A fitted model's guesses for possibly hypothetical materials (not calculations)

Task: estimate the ML-r2SCAN with HSE06 band edges result for Br substituting for Se (Br_Se) in ScAgSe2 in P212121 (in the growth that favours it most) (remark: further charges may be stable).
Answer: formation energy with Fermi level in mid gap 0.86 eV